These calculated values have been blurred a little, so none is exact

* sinoite (disilicon dinitride oxide), nitrogen-carbon pair (NO–CN): approximate hybrid DFT (HSE06) pair binding energy (> 0 is attractive) for (C_N-N_O)^+1 from C_N^0 + N_O^+1 0.57 eV
* anatase titania, gallium hopping between interstitial positions, q = +3: approximate hybrid DFT (HSE06) barrier to long-range migration in three dimensions 1.2 eV